Compound & Space group & System & Theory & Remark & Result \\
\hline
Ba12V4O19 & P4/m & - & ML-DFT-r2SCAN & - & estimated band gap 0.0 eV \\
scandium(III) oxide (Sc2O3) & No. 70 & Sc self-interstitial (Sc(i)), under the most favorable growth conditions for the defect & ML-r2SCAN with HSE06 band edges & further charges may be stable & E_form (EF at midgap) -2.6 eV \\
SrHCl(001)/InP(110) interface & - & - & ML-r2SCAN+rVV10 & this method failed a lab check & ideal work of separation (W_sep) 0.3 J m-2 \\
K2Ti4AuN7 & No. 40 & - & ML-r2SCANh & without LO-TO splitting & highest Γ-point phonon frequency 928 cm-1 \\
strontium tungstate (SrWO4) & No. 14 & interstitial H atom (H(i)) & ML-DFT-HSE06 & further charges may be stable & ε(-/0) − Ev 4.7 eV \\
Rb3Y2V3O12 & No. 230 & - & ML-DFT-r2SCAN & - & E_form -2.9 eV atom⁻¹ \\
Ba2SrCd6As3P3 & No. 156 & temp. 300 K & ML-r2SCAN+rVV10 & - & lattice thermal conductivity κ_pure of isotopically pure material 2.4 W/mK \\
IW2O6 & No. 162 & neutral O-site vacancy (V(O)), at the O-rich extreme & ML-DFT-r2SCAN & - & formation enthalpy 3.3 eV \\
B51Si49 glass (density 2.184 g/cm³) & - & - & ML-r2SCAN+rVV10 & a learned potential made the glass & formation energy relative to the pure elements 0.3 eV atom⁻¹ \\
AgNiCoO4 & No. 11 & - & ML-DFT-HSE06 & without LO-TO splitting & highest Γ-point phonon frequency 687 cm-1 \\
GaAs1−xSbx (x = 0.75)/AlAs1−xSbx (x = 0.6875) heterostructure on GaAs0.25Sb0.75(001) & - & - & ML-HSE06 + SOC & this method failed a lab check & VBO (GaAs0.25Sb0.75 relative to AlAs0.3125Sb0.6875) 0.5 eV \\
RhCoAs & No. 129 & - & ML-DFT-PBEsol & - & resistivity ρ at 300 K 23 micro-ohm cm \\